Formula & Space group & Method & Log moment slope with log volume \\
\hline
ThCoGa & #189 & ML-r²SCAN & 4.8 \\
CrRh$_{4}$Ru & #65 & ML-r²SCAN & 2.6 \\
Co$_{2}$CrZr$_{3}$(PO$_{4}$)$_{6}$ & #146 & ML-r2SCAN+U & 0.1 \\
La$_{5}$Al$_{18}$Co$_{3}$Pt$_{3}$ & #99 & ML-r²SCAN & 4.9 \\
Nb$_{3}$Ni$_{21}$P$_{8}$ & #12 & ML-r²SCAN & 4.7 \\
AlMoGe3 & I4mm & ML-r²SCAN & 3.1 \\
Co$_{6}$InSb$_{2}$ & #189 & ML-r²SCAN & 0.9 \\
Fe3NiMnO6 & R-3c & ML-r2SCAN+U & 0.2 \\